Lu7GdO12 (I212121), at 300 K by ML-r2SCAN => median free path ℓ of the phonons that carry heat 166 nm
HfBi2SrO6 (R3) by ML-r2SCAN => largest electromechanical coupling k_t² 41.62 %
Cr2CuCdBa2F14 (C2/c), at 300 K by ML-r²SCAN+U => lattice component of thermal diffusivity 0.49 mm²/s
RhZr4Sc (C2/m) by ML-r2SCAN => absorption cross section per unit volume of a small sphere in water from 400 to 700 nm 14.0 μm²/μm³
BaLa2 (I4/mmm) by ML-r2SCAN => spectral reflectance R(λ) at 650 nm 65.3 %
Ag4Ni3Ta (Immm) by ML-r2SCAN => spectral reflectance R(λ) at 550 nm 60.7 %
AgCuNi2B (P4/mmm) by ML-r2SCAN => bare Drude plasma energy 4.49 eV
BaCs2P4O12 (I-4) by ML-r2SCAN => phonon free energy Fph(200 K) 69.7 meV per atom